ML estimates:

Task: estimate the ML-r²SCAN result for Sr5MgAl5 in P-6m2.
Answer: ħω_p (intraband, unscreened) 2.27 eV